ML-r2SCAN+rVV10 predicts that SrCa3S4 [P63/mmc] has an energy separation between the two lowest conduction bands of 0.05 eV. ML-r2SCAN+rVV10 predicts that K4AuICl2 [P2/m] has an energy separation between the two lowest conduction bands of 0.72 eV. ML-r²SCAN gives TaNb3As4O20 [Pm] an energy separation between the two lowest conduction bands of 0.06 eV. ML-r2SCAN+rVV10 predicts that BeH2PSe2 [I-4m2] has an energy separation between the two lowest conduction bands of 0.44 eV. ML-r2SCAN+rVV10 predicts that In3MgBr5 [I4/mcm] has an energy separation between the two lowest conduction bands of 0.25 eV. ML-r2SCAN+rVV10 gives CaGe3O4 [Pm] an energy separation between the two lowest conduction bands of 0.47 eV. ML-r2SCAN+rVV10 predicts that Sr3CaI4Br4 [P1] has an energy separation between the two lowest conduction bands of 0.19 eV. ML-r2SCAN+rVV10 gives C26H30Se8O6S2 [P-1] an energy separation between the two lowest conduction bands of 0.40 eV. ML-r2SCAN+rVV10 predicts that Cs2Sr3CaBr2Cl8 [I4/mmm] has an energy separation between the two lowest conduction bands of 0.20 eV. ML-r2SCAN+rVV10 gives TlCuZrTe2Se [Cmcm] an energy separation between the two lowest conduction bands of 0.06 eV. ML-r²SCAN predicts that LiB2PN4 [I-42m] has an energy separation between the two lowest conduction bands of 1.75 eV. ML-r²SCAN predicts that AgFO2 [Cm] has an energy separation between the two lowest conduction bands of 1.32 eV. ML-r2SCAN+rVV10 predicts that CsTlGa2Cl8 [P63/mmc] has an energy separation between the two lowest conduction bands of 0.11 eV. ML-r²SCAN predicts that BaAu2O4 [I41/a] has an energy separation between the two lowest conduction bands of 0.20 eV. ML-r²SCAN gives La2ZnS4 [P21/m] an energy separation between the two lowest conduction bands of 0.95 eV. ML-r²SCAN gives LiRbHfCl6 [P-31c] an energy separation between the two lowest conduction bands of 0.00 eV.